However they are worded, all statements below give machine-learned estimates of the named method's results, not calculations or measurements. Some random noise has been added.

Property: binding energy (neutral pair relative to its separate neutral parts, positive if bound); system: substitutional H on the O site and a single Zr interstitial on neighbouring sites in bixbyite Y2O3; ML-estimated HSE06 value: about 1.5 eV.
As for Ge (Fd-3m) containing interstitial Ta attached to a single Sb4V defect, the interstitial detachment energy (cost of moving the added interstitial far from the cluster, all species neutral) with ML-estimated HSE06 comes out at about 1.7 eV.
As for a complex of one vacancy and three As on adjoining lattice sites in Ge (Fd-3m) with one Au atom in an interstitial position attached, the capture energy (drop in energy on adding one neutral interstitial to the neutral cluster) with ML-estimated HSE06 comes out at 3.67 eV.
For the Fe_i defect at the interface that Si(111) forms with ScPt (remark: an idealized interface), the minimum segregation energy (interface minus semiconductor interior, at the most favourable site) expected from ML-estimated r2SCAN is -1.1 eV.
According to ML-estimated r2SCAN+rVV10, the relaxed separation work (lower of the values for leaving the impurity on the film or on the substrate) for an interface holding 8.7 atoms/nm² of H between Rh(111) and delafossite-type PdCoO2(01-12) (remark: this method has passed no lab check, and failed one on pairs that react) equals about 1.74 J/m².
According to ML-estimated HSE06, the interstitial trapping energy for a vacancy whose nearest neighbours include two P in Si (Fd-3m) after capturing an interstitial Ti atom (remark: all defects neutral) equals 2.67 eV.
According to ML-estimated HSE06, the pair stabilization energy (energy saved by combining two neutral defects into a neutral complex) for a single Sr atom replacing Si and Bi substituting for Si side by side in 3C-SiC equals 1.3 eV.
Property: binding energy; system: Al on the Zr sublattice directly beside a single Si atom replacing O in monoclinic ZrO2 (remark: all defects neutral); ML-estimated HSE06 value: 2.33 eV.
Modelling the Co_Ge substitutional defect with Se at a site normally held by Si as its nearest neighbour in SiGe with ML-estimated HSE06, one finds that the defect binding energy (pair and separate parts all uncharged, positive means bound) is 2.3 eV.
Here the defect-pair binding energy for an extra Co atom between lattice sites paired with a single Sb atom replacing Si at nearest-neighbour distance in SiGe, ordered as zinc blende (the real alloy is random) (remark: all defects neutral) is given by ML-estimated HSE06 as 0.5 eV.
In the case of P at a site normally held by Ge where amorphous La0.6Al0.4O1.5 meets Ge(001) (remark: an idealized interface; a learned potential made the glass), the dopant segregation energy (positive if the dopant prefers the semiconductor interior to every interface site) from ML-estimated r2SCAN is -1.50 eV.
Within ML-estimated r2SCAN+rVV10, the work of separation (relaxed, with the impurity staying on whichever surface gives the lower energy) for the CuAu(101)/YB6(111) (calcium hexaboride structure) boundary decorated with 7.8 B atoms per square nanometre (remark: this method has passed no lab check, and failed one on pairs that react) comes to about 2.2 J/m2.
The ML-estimated r2SCAN+rVV10 impurity-modified work of separation for B-ended HfB2(0001) (aluminium diboride structure) coated with W(110), with S at 0.42 monolayer coverage at the boundary (remark: this method has passed no lab check, and failed one on pairs that react) is 0.6 J/m².
